Read every value below as a machine-learned estimate of what the stated method would give, not as a calculation or measurement. Some random noise has been added.

In this work, the pair binding energy (neutral charge states, negative if unbound) for a pair of adjacent defects in GaN comprising Y occupying one Ga site and the Al-on-Ga substitution at the ML-predicted HSE06 level is 0.40 eV.
Using ML-predicted HSE06, we find that the neutral-state binding energy for one Bi atom in place of a host O atom and Li at a site normally held by Ti on neighbouring sites in anatase TiO2 is about 5.8 eV.
For the nearest-neighbour pair of Pt occupying one Zr site and the Au_i defect in ZrO2, the binding energy (cost of moving the two defects far apart, all species neutral) expected from ML-predicted HSE06 is 1.7 eV.
For B occupying one Al site and Cl occupying one N site side by side in AlN, ML-predicted HSE06 gives the pair binding strength (energy by which the neutral pair lies below its separate neutral constituents) as 2.99 eV.
With ML-predicted HSE06, the pairwise binding energy for a single Hf interstitial adjacent to the Mn interstitial in WSe2 (P63/mmc) (remark: all defects neutral) is 1.3 eV.
With exchange and correlation described by ML-predicted HSE06, the neutral-pair binding energy for the Pd_i defect paired with As occupying one Zr site at nearest-neighbour distance in monoclinic ZrO2 is about 2.0 eV.
Based on ML-predicted HSE06, the pair binding energy for the nearest-neighbour configuration of H at an interstitial site and interstitial N in orthorhombic Si2N2O (remark: all defects neutral) is estimated at about 4.1 eV.
The short answer is that the ML-predicted HSE06 pair binding energy for a single O adatom as a nearest neighbour of the Fe adatom in monolayer MoS2 (remark: all defects neutral) is 3.2 eV.
The binding energy (cost of moving the two defects far apart, all species neutral) obtained with ML-predicted HSE06 for a complex of the S-on-O substitution and interstitial Zr at nearest-neighbour separation in θ-Al2O3 is -0.7 eV.
When Ni substituting for Zn directly beside C at a site normally held by Te in zinc-blende ZnTe is treated with ML-predicted HSE06, the neutral-state binding energy is 1.7 eV.
Within ML-predicted HSE06, the complex binding energy (sum of the two neutral formation energies minus that of the neutral pair) for Bi substituting for Cd and the Cr interstitial side by side in CdTe comes to 1.2 eV.
If ML-predicted HSE06 is used for one As atom in place of a host O atom with the Zr_i defect as its nearest neighbour in zircon, ZrSiO4, the resulting neutral-pair binding energy (positive when the pair is more stable than its separate neutral parts) is 4.49 eV.
With the ML-predicted HSE06 functional, the neutral complex binding energy for a vacancy left by a missing O atom and the Zr-on-Sr substitution on neighbouring sites in tetragonal SrTiO3 works out to about -0.5 eV.
